Estimates for ideal, clean interfaces

Within estimated r²SCAN+rVV10, the TiSi$_{2}$(111) (Fddd)/Y$_{2}$Si$_{2}$O$_{7}$(010) (C2/m) interface (remark: this method failed a lab check: work of separation) is found to have an interfacial work of separation of 1.31 J/m^2.

P213 PtAl(110) on Pm-3m CsCl(110) was studied in estimated r²SCAN+rVV10 (remark: this method failed a lab check: work of separation), where its interfacial work of separation equals 0.59 J/m^2.

the As(0001) (R$\bar{3}$m)/TaGe$_{2}$(0001) (P6$_{2}$22) interface was studied in estimated r²SCAN+rVV10, where its interfacial work of separation equals 1.15 J/m^2.

Within estimated r²SCAN+rVV10, the MgPd(100) (Pm$\bar{3}$m)/ZrGeO$_{4}$(001) (I4$_{1}$/a) interface (remark: this method failed a lab check: work of separation) is found to have an interfacial work of separation of 1.99 J/m^2.

Within estimated r²SCAN+rVV10, the SrRuO$_{3}$(100) (Pnma)/VRh$_{3}$(100) (Pm$\bar{3}$m) interface is found to have an interfacial work of separation of 3.36 J/m^2.

Within estimated r²SCAN+rVV10, the HoTl(111) (Pm$\bar{3}$m)/Ag(111) (Fm$\bar{3}$m) interface is found to have an interfacial work of separation of 1.82 J/m^2.

Within estimated r²SCAN+rVV10, the Pd(111) (Fm$\bar{3}$m)/PdF$_{4}$(010) (Fdd2) interface (remark: this method failed a lab check: work of separation) is found to have an interfacial work of separation of 2.12 J/m^2.

Within estimated r²SCAN+rVV10, R-3m Ti5Al2C3(0001) on R-3m MgCN2(01-12) (remark: this method failed a lab check: work of separation) is found to have an interfacial work of separation of 1.68 J/m^2.

Within estimated r²SCAN+rVV10, the ZrIr$_{3}$(100) (Pm$\bar{3}$m)/BeO(10$\bar{1}$0) (P6$_{3}$mc) interface (remark: this method failed a lab check: work of separation) is found to have an interfacial work of separation of 1.54 J/m^2.

the YCo$_{5}$(10$\bar{1}$0) (P6/mmm)/ZrO$_{2}$(001) (P4$_{2}$/nmc) interface was studied in estimated r²SCAN+rVV10 (remark: this method failed a lab check: work of separation), where its interfacial work of separation equals 1.8 J/m^2.

Within estimated r²SCAN+rVV10, the CoSi(100) (P2$_{1}$3)/BaZnF$_{4}$(010) (Cmc2$_{1}$) interface (remark: this method failed a lab check: work of separation) is found to have an interfacial work of separation of 0.47 J/m^2.

Within estimated r²SCAN+rVV10, the BiS$_{2}$(10$\bar{1}$) (C2/m)/ZnGa$_{2}$O$_{4}$(100) (Fd$\bar{3}$m) interface is found to have an interfacial work of separation of 1.43 J/m^2.

Within estimated r²SCAN+rVV10, Fm-3m ScSb(100) on Fm-3m VH2(110) is found to have an interfacial work of separation of 1.73 J/m^2.

Within estimated r²SCAN+rVV10, the Ir$_{3}$Si$_{4}$(100) (Pnma)/MgSiAs$_{2}$(100) (I$\bar{4}$2d) interface (remark: this method failed a lab check: work of separation) is found to have an interfacial work of separation of 2.34 J/m^2.

Within estimated r²SCAN+rVV10, the TaSb$_{2}$(001) (C2/m)/CeO$_{2}$(111) (Fm$\bar{3}$m) interface (remark: this method failed a lab check: work of separation) is found to have an interfacial work of separation of 2.62 J/m^2.

Within estimated r²SCAN+rVV10, the TaNi$_{2}$(110) (I4/mmm)/Sc$_{2}$C(0001) (P$\bar{3}$m1) interface is found to have an interfacial work of separation of 3.49 J/m^2.